Estimated by a model fitted to DFT

When CoSi2(111) grown on TiW(111) [bcc (111)] is calculated with ML-predicted r2SCAN+rVV10, the work of separation per unit area is 4.5 J m⁻².